Surrogate-model predictions for real and hypothetical materials.

We ran ML-r²SCAN+rVV10 on a-B57H43 (mass density 2.090 g cm⁻³) (remark: a learned potential made the glass) and found that its formation energy E_f is 0.13 eV atom⁻¹. We ran ML-r²SCAN+rVV10 on amorphous 75.4Ta2O5–24.6SiO2 (mol%) (remark: a learned potential made the glass) and found that its formation energy E_f is -3.01 eV atom⁻¹. We ran ML-r²SCAN+rVV10 on a-In60As10Si30 (remark: a learned potential made the glass) and found that its formation energy E_f is 0.02 eV atom⁻¹. We ran ML-r²SCAN+rVV10 on amorphous 26.4B2O3–24.8Sc2O3–40SiO2–8.8In2O3 (mol%) (remark: a learned potential made the glass) and found that its formation energy E_f is -2.95 eV atom⁻¹. When a-Zr48Bi12Te40 is calculated with ML-r²SCAN+rVV10 (remark: a learned potential made the glass), the formation energy E_f is -0.57 eV atom⁻¹. When amorphous Ga40In27Se33 is calculated with ML-r²SCAN+rVV10 (remark: a learned potential made the glass), the formation energy E_f is -0.29 eV atom⁻¹. We ran ML-r²SCAN+rVV10 on amorphous Si59Ge32Ni9 oxide (remark: a learned potential made the glass) and found that its formation energy E_f is -2.49 eV atom⁻¹. When a-Ge29S19Se16Te36 is calculated with ML-r²SCAN+rVV10 (remark: a learned potential made the glass), the formation energy E_f is -0.09 eV atom⁻¹. When amorphous 33.6In2O3–54ZnO–12.4Al2O3 (mol%) is calculated with ML-r²SCAN+rVV10 (remark: a learned potential made the glass), the formation energy E_f is -1.95 eV atom⁻¹. When Co38Fe32B18Si12 metallic glass is calculated with ML-r2SCAN (remark: a learned potential made the glass), the formation energy E_f is -0.07 eV atom⁻¹. We ran ML-r²SCAN+rVV10 on amorphous 50Al2O3–40B2O3–10Y2O3 (mol%) (remark: a learned potential made the glass) and found that its formation energy E_f is -3.03 eV atom⁻¹. We ran ML-r²SCAN+rVV10 on amorphous 78.5SiO2–6.6Y2O3–11CaO–3.9Na2O (mol%) (remark: a learned potential made the glass) and found that its formation energy E_f is -3.10 eV atom⁻¹. When amorphous 72.6TeO2–27.4Ta2O5 (mol%) is calculated with ML-r²SCAN+rVV10 (remark: a learned potential made the glass), the formation energy E_f is -1.99 eV atom⁻¹. When amorphous Hf50B38Ti12 is calculated with ML-r2SCAN (remark: a learned potential made the glass), the formation energy E_f is -0.35 eV atom⁻¹. We ran ML-r²SCAN+rVV10 on a-Si52P34H14 (mass density 2.816 g cm⁻³) (remark: a learned potential made the glass) and found that its formation energy E_f is 0.18 eV atom⁻¹. We ran ML-r2SCAN on W57Li28Fe15 metallic glass (remark: a learned potential made the glass) and found that its formation energy E_f is 0.45 eV atom⁻¹.